Neural-network predictions for materials that may not exist (not simulated directly).

Compound; Symmetry; System; Method; Remark; Result
sodium copper tantalum sulfide (Na2CuTaS4); P6_3/m, hexagonal; (0001) face, from the bulk band edges; ML-hybrid DFT (HSE06); -; ionization potential (IP) 5.5 eV
β-Al0.75In0.25GaO3/β-ScGaO3 on β-Al0.5In0.5GaO3(001); -; -; an ML model of a dielectric-dependent hybrid+SOC; this method failed a lab check; valence band offset ΔEv (positive if lower in β-ScGaO3) -0.1 eV
AlInN2(010) (Pmc2_1) [wurtzite (10-10)] contacted by Cu(100) (Fm-3m); -; -; ML-r2SCAN+rVV10 with HSE06 band edges; this method failed a lab check; n-type Schottky barrier height 0.9 eV
ordered Lu2Hf0.5Ti1.5O7; R-3m, rhombohedral; -; ML-r2SCAN+U; -; modulus of rigidity 111 GPa
CdGe2Se3 (101); Cc, monoclinic; -; ML-r2SCAN+rVV10; -; surface formation energy 0.4 J/m2
Al0.71K0.29O0.9N0.21 glass; -; -; ML-r2SCAN+rVV10; a learned potential made the glass; density 2.8 g/cm^3
CuPd(110)/β-silicon nitride-structured Si3N4(0001); -; -; ML-r2SCAN+rVV10 with HSE06 band edges; -; n-type Schottky barrier height 4.0 eV
calcium lanthanum selenide (Ca5La3Se8); P4/mmm, tetragonal; -; ML-hybrid DFT (HSE06); -; predicted VBM–CBM gap 0.0 eV
manganese titanium oxide (MnTiO4); P1, triclinic; -; ML-r2SCAN+rVV10; -; electron effective mass 2.4 m₀
Se82Ga14In4 glass; -; -; ML-r2SCAN+rVV10; a learned potential made the glass; density 4.5 g/cm^3
MgS(100) (Fm-3m)/WS2(0001) (P6_3/mmc) junction; -; -; ML-r2SCAN+rVV10; this method failed a lab check; interface separation energy 0.3 J/m2
Rb6SeTe2; P31m, trigonal; -; ML-r2SCAN+rVV10; -; modulus of rigidity 6 GPa